ML-r2SCAN with HSE06 band edges predicts that selenium replacing arsenic (Se_As) in ordered Ga0.25Al0.75As [P-43m, No. 215] (remark: further charges may be stable) has a transition level below conduction band (+1/0) of 0.0 eV.